Calculated results with some random noise added

When a Ca–Cu defect pair (Ca$_\text{Al}$–Cu$_\text{i}$) in α-Al$_{2}$O$_{3}$ (R-3c) is calculated with approximate DFT-HSE06 (remark: Ca_Al–Cu_i(+3) may not be converged), the binding energy (positive if they attract) (Ca_Al(0) + Cu_i(+3) → Ca_Al–Cu_i(+3)) is 0.52 eV.
When a C–vacancy defect pair (C$_\text{Si}$–V$_\text{Si}$) in 4H-SiC is calculated with approximate DFT-HSE06 (remark: C_Si–v_Si can rearrange into a lower defect; v_Si can rearrange into a lower defect), the binding energy (positive if they attract) (between neutral defects) is 0.94 eV.
When a La–Y defect pair (La$_\text{Hf}$–Y$_\text{Hf}$) in hafnium oxide (HfO$_{2}$) (Pca2$_{1}$) is calculated with approximate DFT-HSE06 (remark: the host may rearrange around La_Hf–Y_Hf(+2); the host may rearrange around La_Hf(+1); the host may rearrange around Y_Hf(+1)), the binding energy (positive if they attract) (La_Hf(+1) + Y_Hf(+1) → La_Hf–Y_Hf(+2)) is 0.72 eV.
We ran approximate DFT-HSE06 on Ca on Zr's site next to Sr on Zr's site in monoclinic ZrO2 (P21/c) (remark: the host may rearrange around Ca_Zr–Sr_Zr(+1); a lower state of Ca_Zr–Sr_Zr(+1) may be missing; the host may rearrange around Ca_Zr(0); the host may rearrange around Sr_Zr(0)) and found that its binding energy (positive if they attract) (Ca_Zr(0) + Sr_Zr(0) + h⁺ → Ca_Zr–Sr_Zr(+1)) is 1.58 eV.
When a C–F defect pair (C$_\text{O}$–F$_\text{i}$) in alpha-quartz SiO$_{2}$ is calculated with approximate DFT-HSE06 (remark: C_O–F_i can rearrange into a lower defect; F_i can rearrange into a lower defect), the binding energy (positive if they attract) (C_O(+2) + F_i(-1) → C_O–F_i(+1)) is 4.88 eV.
When a P–Sb defect pair (P$_\text{Si}$–Sb$_\text{Si}$) in zinc-blende SiGe (compositionally ordered alloy) is calculated with approximate DFT-HSE06 (remark: P_Si(+1) can rearrange into a lower defect), the binding energy (positive if they attract) (between neutral defects) is 0.11 eV.
When a Ga–H defect pair (Ga$_\text{Al}$–H$_\text{i}$) in wurtzite AlN (P6$_{3}$mc) is calculated with approximate DFT-HSE06, the binding energy (positive if they attract) (Ga_Al(0) + H_i(+1) → Ga_Al–H_i(+1)) is -0.16 eV.
We ran approximate DFT-HSE06 on a Pt–Te defect pair (Pt$_\text{Si}$–Te$_\text{Si}$) in diamond cubic Si and found that its binding energy (positive if they attract) (Pt_Si(0) + Te_Si(+1) → Pt_Si–Te_Si(+1)) is 1.45 eV.
When a Mg–vacancy defect pair (Mg$_\text{Ga}$–V$_\text{N}$) in α-GaN is calculated with approximate DFT-HSE06, the binding energy (positive if they attract) (Mg_Ga(-1) + v_N(+3) → Mg_Ga–v_N(+2)) is 1.54 eV.
When Cl on S's site next to P on S's site in 2H-MoS2 (P63/mmc) is calculated with approximate DFT-HSE06, the binding energy (positive if they attract) (Cl_S(0) + P_S(-1) → Cl_S–P_S(-1)) is -0.18 eV.
When an Al–Si defect pair (Al$_\text{Zr}$–Si$_\text{Hf}$) in hafnium zirconium oxide (HfZrO$_{4}$) (Pc) (compositionally ordered alloy) is calculated with approximate DFT-HSE06, the binding energy (positive if they attract) (between neutral defects) is 0.85 eV.
We ran approximate DFT-HSE06 on a Sn–Sn defect pair (Sn$_\text{In}$–Sn$_\text{In}$) in cubic InP (F-43m) and found that its binding energy (positive if they attract) (Fermi level at mid-gap) is -0.62 eV.
When a Si–Si defect pair (Si$_\text{N}$–Si$_\text{N}$) in β-Si$_{3}$N$_{4}$ is calculated with approximate DFT-HSE06 (remark: Si_N–Si_N(-4) may not be converged; some electrons of Si_N–Si_N(-4) may be the host's own), the binding energy (positive if they attract) (Si_N(-1) + Si_N(-1) + 2 e⁻ → Si_N–Si_N(-4)) is 0.62 eV.
We ran approximate DFT-HSE06 on a Ti–Zn defect pair (Ti$_\text{In}$–Zn$_\text{In}$) in bixbyite In$_{2}$O$_{3}$ (Ia-3) (remark: the host may rearrange around Ti_In–Zn_In(+2); the host may rearrange around Zn_In(+1)) and found that its binding energy (positive if they attract) (Fermi level at the host's own trapped hole's level) is -0.17 eV.
We ran approximate DFT-HSE06 on Ga on Zn's site next to Ga on Zn's site in wurtzite ZnO (P63mc) and found that its binding energy (positive if they attract) (between neutral defects) is -0.11 eV.
We ran approximate DFT-HSE06 on an O–S defect pair (O$_\text{C}$–S$_\text{C}$) in C (Fd-3m) (remark: O_C–S_C(0) has rearranged away from the named sites) and found that its binding energy (positive if they attract) (between neutral defects) is 6.02 eV.